Estimates, from a fitted model

For each compound: ML-estimated band gap [eV]; ML-estimated shear modulus [GPa]; ML-estimated bulk modulus [GPa]; ML-estimated volume per atom [Å³]
CdAg8S5 | 1.09 14.2 60 20.0
Lu2CdRuS2O9 | 2.19 36.1 90 13.71
KNa3Y2MgSe6 | 2.68 18.3 35 26.7
SnH5CI2.05Cl0.95N2 | 1.98 5.4 10 19.24
Na0.2Li1.8BaGeS4 | 3.63 22.0 41 22.4
Cu1.6Zn1.25Sn0.784Si0.196S4 (I-4, No. 82) | 1.63 30.7 72 19.74
V6Te4PdO24 | 1.71 30.8 55 13.20
Cd0.25Zn0.5S0.5Se0.75 | 2.06 22.5 56 22.3
K3Er3P4S16 | 2.98 13.6 25 24.5
GaAg5Se4 | 1.02 14.4 49 22.4
cadmium calcium oxide (Cd0.36Ca0.64O) | 3.98 66 120 13.53
palladium chloride (PdCl) (F-43m, No. 216) | 1.47 11.4 42 20.5
B0.85Fe0.15PO4 | 3.93 45.7 53 11.20
Na2GeFeO11 | 2.59 14.7 32 14.75
cerium bismuth telluride (Ce8Bi2Te15) | 0.48 25.7 50 32.8
Tl4Ga8FeGe5Se25 | 1.91 16.1 32 26.8